# ML estimates for real and hypothetical materials (not simulated directly)

ML-r2SCAN+rVV10 run on ordered CuTe0.875S0.125 in P1, neutral Cu vacancy (V_Cu), μ_Cu at the Cu-rich limit finished: defect formation enthalpy ΔH_f = 0.49 eV
ML-r2SCAN+rVV10 run on Ag2MgS2 in C2/m, neutral S vacancy, S-rich finished: defect formation enthalpy ΔH_f = 1.93 eV
ML-r2SCAN run on CHfMo3N3 in Pm-3m, neutral N vacancy (V_N), μ_N at the N-rich limit finished: defect formation enthalpy ΔH_f = 0.53 eV
ML-r2SCAN run on Sr3MgGa2 in P4/mmm, neutral Mg vacancy, Mg-rich finished: defect formation enthalpy ΔH_f = 0.44 eV
ML-r2SCAN run on MgAu2SiN4 in I-42m, neutral Au vacancy, Au-rich finished: defect formation enthalpy ΔH_f = 0.99 eV
ML-r2SCAN+U run on FeLi4O6Pt in C2, neutral O vacancy (V_O), μ_O at the O-rich limit finished: defect formation enthalpy ΔH_f = 1.57 eV
ML-r2SCAN run on AgCdGaSe3 in Cm, neutral Ag vacancy (V_Ag), μ_Ag at the Ag-rich limit finished: defect formation enthalpy ΔH_f = 0.37 eV
ML-r2SCAN run on Ge3MoN3 in P63/mmc, neutral N vacancy (V_N), μ_N at the N-rich limit finished: defect formation enthalpy ΔH_f = 1.15 eV
ML-r2SCAN run on Y6Si3TeS2 in C2/m, neutral Te vacancy, Te-rich finished: defect formation enthalpy ΔH_f = 4.06 eV
ML-r2SCAN run on Cd3Cu6F12Ge2Sn in I-42m, neutral F vacancy (V_F), μ_F at the F-rich limit finished: defect formation enthalpy ΔH_f = 3.90 eV
ML-r2SCAN run on Cr12Hf5N4Sn15 in Cm, neutral Hf vacancy (V_Hf), μ_Hf at the Hf-rich limit finished: defect formation enthalpy ΔH_f = 2.20 eV
ML-r2SCAN run on PdVO3 in C2/m, neutral O vacancy, O-rich finished: defect formation enthalpy ΔH_f = 3.06 eV
ML-r2SCAN run on Al3Bi2Se2 in C2/m, neutral Al vacancy (V_Al), μ_Al at the Al-rich limit finished: defect formation enthalpy ΔH_f = 0.48 eV
ML-r2SCAN run on Al2Pd5U in I4/mmm, neutral Al vacancy (V_Al), μ_Al at the Al-rich limit finished: defect formation enthalpy ΔH_f = 2.13 eV
ML-r2SCAN run on Hf2GeN4 in Imma, neutral N vacancy, N-rich finished: defect formation enthalpy ΔH_f = 2.01 eV
ML-r2SCAN run on Cr2ZrN4 in Pbcn, neutral N vacancy, N-rich finished: defect formation enthalpy ΔH_f = 0.79 eV